Estimates for ideal, clean interfaces

formula & functional & remark & result \\
\hline
Pnma Pd3B(110) on Fm-3m KBr(110) & estimated r²SCAN+rVV10 & this method failed a lab check: work of separation & ideal work of separation (W_sep) 0.61 J/m^2 \\
Pm-3m Ba3SnO(100) on an I4/mmm CaO2(001) substrate & estimated r²SCAN+rVV10 & this method failed a lab check: work of separation & ideal work of separation (W_sep) 2.61 J/m^2 \\
I4_1/amd Mo2N(001) on a Fm-3m Rh(110) substrate & estimated r²SCAN+rVV10 & - & ideal work of separation (W_sep) 4.02 J/m^2 \\
P6_3/mmc NiSb(0001) on an I4/m Hf5Te4(110) substrate & estimated r²SCAN+rVV10 & - & ideal work of separation (W_sep) 2.12 J/m^2 \\
P4/nmm CuMnAs(001) on a Fm-3m Al(111) substrate & estimated r²SCAN+rVV10 & - & ideal work of separation (W_sep) 2.97 J/m^2 \\
P63/mmc Sr(10-10) on R-3m Sr3P2O8(01-12) & estimated r²SCAN+rVV10 & this method failed a lab check: work of separation & ideal work of separation (W_sep) 0.87 J/m^2 \\
P42/mnm RuO2(110) on Fm-3m BaF2(110) & estimated r²SCAN+rVV10 & this method failed a lab check: work of separation & ideal work of separation (W_sep) 0.79 J/m^2 \\
Cr(110) deposited on Mo-terminated cubic perovskite-structured SrMoO3(001) & estimated r²SCAN+rVV10 & this method has passed no lab check, and failed one on pairs that react & separation work 2.94 J/m^2 \\
Cmcm TiSi2(021) on F-43m ZnTe(110) & estimated r²SCAN+rVV10 & this method failed a lab check: work of separation & ideal work of separation (W_sep) 0.65 J/m^2 \\
Fd-3m NdPt2(111) on an I4_1/amd SrCu2O2(100) substrate & estimated r²SCAN+rVV10 & this method failed a lab check: work of separation & ideal work of separation (W_sep) 2.15 J/m^2 \\
I4/mcm Ba3SiO5(001) on a Cmc2_1 K2S3(010) substrate & estimated r²SCAN+rVV10 & - & ideal work of separation (W_sep) 1.02 J/m^2 \\
Fm-3m NbN(100) on a P6/mmm ZrB2(10-11) substrate & estimated r²SCAN+rVV10 & - & ideal work of separation (W_sep) 2.64 J/m^2 \\
P-3m1 Sc2C(01-11) on a Cmcm BaPd(010) substrate & estimated r²SCAN+rVV10 & - & ideal work of separation (W_sep) 1.06 J/m^2 \\
Pm-3m YMg(100) on I41/a SrMoO4(001) & estimated r²SCAN+rVV10 & this method failed a lab check: work of separation & ideal work of separation (W_sep) 3.17 J/m^2 \\
F-43m AlAs(110) on a Pna2_1 BiInO3(100) substrate & estimated r²SCAN+rVV10 & - & ideal work of separation (W_sep) 1.87 J/m^2 \\
Cmcm TaB(001) on a P6_3/mmc BaAgSb(0001) substrate & estimated r²SCAN+rVV10 & this method failed a lab check: work of separation & ideal work of separation (W_sep) 0.89 J/m^2 \\
Pnma BiCuS2(001) on a F-43m GaSb(100) substrate & estimated r²SCAN+rVV10 & - & ideal work of separation (W_sep) 0.47 J/m^2 \\
Pbcn FeAl3Si2(100) on a Pm-3m TiRu(100) substrate & estimated r²SCAN+rVV10 & - & ideal work of separation (W_sep) 5.08 J/m^2 \\
P6_3/mmc NbSe2(0001) on a Fm-3m K2S(111) substrate & estimated r²SCAN+rVV10 & this method failed a lab check: work of separation & ideal work of separation (W_sep) 0.34 J/m^2 \\
C2/m CoGe(110) on a Fddd TiGe2(111) substrate & estimated r²SCAN+rVV10 & - & ideal work of separation (W_sep) 2.91 J/m^2 \\
Fm-3m Ir2P(100) on P4/nmm WO3(001) & estimated r²SCAN+rVV10 & this method failed a lab check: work of separation & ideal work of separation (W_sep) 1.01 J/m^2 \\
P6/mmm TiB2(10-12) on a P6_3/mmc K3Bi(10-11) substrate & estimated r²SCAN+rVV10 & this method failed a lab check: work of separation & ideal work of separation (W_sep) 1.41 J/m^2 \\
Pnma HfSi(001) on I4/mmm Mn2Au(001) & estimated r²SCAN+rVV10 & - & ideal work of separation (W_sep) 3.1 J/m^2 \\
I4/mmm Gd2BiO2(001) on a Fd-3m Co3O4(100) substrate & estimated r²SCAN+rVV10 & this method failed a lab check: work of separation & ideal work of separation (W_sep) 4.85 J/m^2 \\